CdAlAsO in P63mc / ML-r2SCAN shifted to the HSE06 gap / Abbe's number 9.7
HfLu2S5 in Pnma, #62 / ML-DFT (r2SCAN) / universal anisotropy index A^U 0.138
Al2BaO4 in Ama2, #40, at 300 kelvin / ML-DFT (r2SCAN) / lattice part of the thermal conductivity along c 1.78 W/(m K)
K10O3I4 in I23, #197 / ML-DFT (r2SCAN) / energy of the next conduction band above the lowest one 0.88 eV